Q: What does ML-DD-r2SCANH with spin-orbit coupling give for Zr2PbSrO6 in P1?
A: The excess of the least direct gap over the band gap by DD-r2SCANH is 0.060 eV.

Task: estimate the ML-r2SCAN+rVV10 result for Ir(111) deposited on CaTiO3(001) (orthorhombic perovskite structure) (remark: this method failed a lab check).
Answer: contact angle 127 degrees

Q: What does ML-r2SCAN give for Rh10ZnAlSc4Y4 in Cmmm?
A: The states at the Fermi level is 0.279 per eV per atom.

Task: estimate the ML-r2SCAN result for In5PdDy in P4/mmm.
Answer: colour CIELAB (L*) 84.7